Compound	Space group	System	Method	Specific surface energy [J/m2]
AgBiSnTe3	Imm2	(103)-oriented surface	ML-r2SCAN+rVV10	0.39
ScRh2Si2	I4/mmm	(103)-oriented surface	ML-r²SCAN	1.74